Predictions of a model fitted to DFT (not simulated directly).

Within ML-r²SCAN, Ba3P3N7 in Pc is found to have a combined IR intensity of all vibrational modes of 16600 km/mol. RhGaCu2O4 in P-3m1 was studied in ML-r²SCAN+U and HSE06, where its combined IR intensity of all vibrational modes equals 3605 km/mol. Within ML-r²SCAN, Ca5V3O12F in P63/m is found to have a combined IR intensity of all vibrational modes of 14347 km/mol. Within ML-r²SCAN, Ba2MgCrO6 in Fm-3m is found to have a combined IR intensity of all vibrational modes of 12434 km/mol. BaMnMo2O8 in R-3 was studied in ML-r²SCAN+U and HSE06, where its combined IR intensity of all vibrational modes equals 7842 km/mol. SnHg2GeP4 in I-4 was studied in ML-r²SCAN, where its combined IR intensity of all vibrational modes equals 2787 km/mol. Within ML-r²SCAN, Ag5YBa2S6 in C2/m is found to have a combined IR intensity of all vibrational modes of 4550 km/mol. In3NaS5 in C2/m was studied in ML-r²SCAN and HSE06, where its combined IR intensity of all vibrational modes equals 3932 km/mol. Within ML-r²SCAN+rVV10 and r²SCAN, InTeS3F in P-42m is found to have a combined IR intensity of all vibrational modes of 2748 km/mol. TlSeO2F in P2_1/m was studied in ML-r²SCAN, where its combined IR intensity of all vibrational modes equals 2149 km/mol. Ir2CoO4 in Fd-3m was studied in ML-r²SCAN+U and HSE06, where its combined IR intensity of all vibrational modes equals 4218 km/mol. Pb3O4 in Pbam was studied in ML-r²SCAN, where its combined IR intensity of all vibrational modes equals 5785 km/mol. CdMgS2 in Pmc2_1 was studied in ML-r²SCAN+rVV10 and r²SCAN, where its combined IR intensity of all vibrational modes equals 1296 km/mol. Sr3VBi4Cl5F15 in P-1 was studied in ML-r²SCAN+U and HSE06, where its combined IR intensity of all vibrational modes equals 8360 km/mol. Within ML-r²SCAN, ZnB4O7 in Pmn2_1 is found to have a combined IR intensity of all vibrational modes of 11885 km/mol. CuSi2Co3O8 in R3m was studied in ML-r²SCAN+U and HSE06, where its combined IR intensity of all vibrational modes equals 10637 km/mol.